Estimates for ideal, clean interfaces

Crystal & Functional & Remark & Separation work [J/m²] \\
\hline
HoRh(110) [Pm-3m]/RhF$_3$(01-12) [R-3c] & estimated r2SCAN+rVV10 & this method failed a lab check: work of separation & 3.83 \\
P4/nmm WO3(001) on P4/nmm Ba2OTe(001) & estimated r2SCAN+rVV10 & - & 0.39 \\